Estimated by a model fitted to DFT

{"formula": "monoclinic Sr2B2O5(100) with a tetragonal CuGaS2(101) overlayer", "xc": "ML-estimated r2SCAN+rVV10", "work of separation W_sep [J/m²]": 1.2}
{"formula": "R-3m Bi(01-15) on P6/mmm YSi2(11-20)", "xc": "ML-estimated r2SCAN+rVV10", "work of separation W_sep [J/m²]": 0.7}
{"formula": "BaWO4(001) covered by Ca(001)", "xc": "ML-estimated r2SCAN+rVV10", "remark": "this method failed a lab check: a work of adhesion's change between two substrates", "work of separation W_sep [J/m²]": 0.8}
{"formula": "orthorhombic Pd3Te2(010) with a cubic Ni3Si(100) overlayer", "xc": "ML-estimated r2SCAN+rVV10", "work of separation W_sep [J/m²]": 3.1}